To the reader: each result here is what a machine-learned model estimates the named functional would give, not a calculation or measurement. Some random noise has been added.

ML-predicted hybrid DFT (HSE06) complex binding energy (neutral defects, isolated defects minus complex) for an Ag atom occupying a Ti lattice site complexed with a Si atom occupying a Ti lattice site in anatase (TiO2): 0.60 eV.
When W on Sn's site next to interstitial Mo in alpha-SnO (P4/nmm) is treated with ML-predicted hybrid DFT (HSE06), the pair binding energy (> 0 is attractive) for neutral defects is 2.2 eV.
If ML-predicted hybrid DFT (HSE06) is used for an antimony-on-silicon substitution next to a tin-on-silicon substitution in zincblende Si0.5Ge0.5 (alloy with ordered site occupancy), the resulting binding energy of the complex (isolated defects minus complex) for neutral defects is 0.25 eV.
The binding energy (positive if they attract) (between neutral defects) that ML-predicted hybrid DFT (HSE06) assigns to Li on B's site next to interstitial Na in h-BN (P63/mmc) is about 5.6 eV.
Modelling the Ca–vacancy complex (Ca_{Ge}–V_{Si}) in zinc-blende GeSi (modeled as an ordered alloy) with ML-predicted hybrid DFT (HSE06), one finds that the association energy for neutral defects (isolated defects minus complex) is 3.29 eV.
System: the N adatom immediately neighbouring an extra Fe atom on the monolayer in monolayer WS2; functional: ML-predicted hybrid DFT (HSE06); binding energy (energy released when two neutral defects form a neutral pair): 3.4 eV.
The ML-predicted DFT (r2SCAN) data give the relaxed separation energy per unit area for Al(001) on TiO2(110) (rutile type) with an amount of N equivalent to 1.08 ML trapped beneath the film (remark: not checked against measurements) as 1.62 J/m^2.
ML-predicted DFT (r2SCAN) predicts the bulk-to-interface transfer energy (dopant energy at the best interface site minus that in the semiconductor) for the Fe interstitial at the buried interface of YSb-covered Si(001) (remark: an idealized interface) to be about -1.49 eV.
In ML-predicted DFT (r2SCAN), the interfacial segregation energy (energy at the preferred interface site, taking the semiconductor interior as zero) associated with the Bi_Ge substitutional defect at the interface between Hf (hcp) and Ge(110) (remark: an idealized interface) is -0.8 eV.
Our ML-predicted hybrid DFT (HSE06) estimate of the binding energy (positive if they attract) (between neutral defects) for a vacancy of As next to Ni on Ga's site in zinc-blende GaAs (F-43m) is 1.0 eV.
The ML-predicted hybrid DFT (HSE06) functional places the pairing energy (isolated defects minus complex) for neutral pair from neutral constituents for the molybdenum-carbon pair (Moᵢ–C_O) in cubic scandium oxide (Ia3̄) at about 5.41 eV.
